Machine-learning estimates, not calculations

Ag(001) on an Y-terminated YB₂(0001) substrate / ML-predicted r²SCAN+rVV10 (remark: this method has passed no lab check, and failed one on pairs that react) / work of separation: 2.44 J/m²
cubic ScPt(111) on C15 ZrW₂(111) / ML-predicted r²SCAN+rVV10 / work of separation: 4.1 J/m²
cubic YSb(100) on tetragonal SrNb₄O₆(001) / ML-predicted r²SCAN+rVV10 / work of separation: 1.54 J/m²
Fe(110) on Ta-ended TaN(0001) (ε-TaN structure) / ML-predicted r²SCAN+rVV10 (remark: this method has passed no lab check, and failed one on pairs that react) / work of separation: 5.6 J/m²